Estimated by a model fitted to DFT

ML-estimated hybrid DFT (HSE06) gives the N(Si)–Be(i) pair in c-silicon a binding energy Eb for (N(Si)–Be(i))^+1 formed from N(Si)^0 + Be(i)^+1 (positive means attraction) of 2.31 eV.

ML-estimated hybrid DFT (HSE06) predicts that the Na(Zn)–Si(O) pair in wurtzite zinc oxide has a binding energy Eb for (Na(Zn)–Si(O))^+1 formed from Na(Zn)^-1 + Si(O)^+2 (positive means attraction) of 1.61 eV.

surrogate hybrid DFT (HSE06) gives the P(O)–W(Zr) pair in monoclinic HZO in Pc (ordered alloy phase) a binding energy Eb for (P(O)–W(Zr))^+7 formed from P(O)^+5 + W(Zr)^+2 (positive means attraction) of -0.75 eV.

ML-predicted hybrid DFT (HSE06) gives the Sr(Hf)–Ni(i) pair in monoclinic hafnia in P21/c a binding energy Eb for (Sr(Hf)–Ni(i))^-1 formed from Sr(Hf)^-2 + Ni(i)^+1 (positive means attraction) of 0.88 eV.

surrogate hybrid DFT (HSE06) predicts that the Ge(B)–Ge(B) pair in cubic boron arsenide in F-43m has a binding energy Eb for (Ge(B)–Ge(B))^+1 formed from Ge(B)^+1 + Ge(B)^+1 + e⁻ (positive means attraction) of -0.46 eV.

estimated hybrid DFT (HSE06) gives interstitial Cl next to interstitial O in cubic Y2O3 in Ia-3 a binding energy Eb for (Cl(i)–O(i))^-3 formed from Cl(i)^-1 + O(i)^-2 (positive means attraction) of -0.16 eV.

ML-estimated hybrid DFT (HSE06) predicts that the Ca(Si)–Cu(i) pair in α-quartz silica in P3221 has a binding energy Eb for (Ca(Si)–Cu(i))^-1 formed from Ca(Si)^-2 + Cu(i)^+1 (positive means attraction) of 2.92 eV.

ML-hybrid DFT (HSE06) gives the S(C)–Be(i) pair in cubic carbon in Fd-3m a binding energy Eb for Fermi level in the middle of the gap (positive means attraction) of 0.44 eV.

ML-estimated hybrid DFT (HSE06) predicts that the Li(Ga)–Ti(Ga) pair in wurtzite gallium nitride in P63mc has a binding energy Eb for (Li(Ga)–Ti(Ga))^+1 formed from Li(Ga)^0 + Ti(Ga)^+1 (positive means attraction) of 0.36 eV.

estimated hybrid DFT (HSE06) gives the As(C)–Cl(C) pair in beta-silicon carbide a binding energy Eb for Fermi level at the conduction band minimum (positive means attraction) of -0.19 eV.

ML-estimated hybrid DFT (HSE06) predicts that the Na(Zn)–Cu(i) pair in cubic zinc telluride in F-43m has a binding energy Eb for Fermi level at the valence band maximum (positive means attraction) of 0.57 eV.

ML-hybrid DFT (HSE06) gives the B(W)–Fe(i) pair in 2H-tungsten disulfide in P63/mmc a binding energy Eb for neutral pair from neutral constituents (positive means attraction) of 3.24 eV.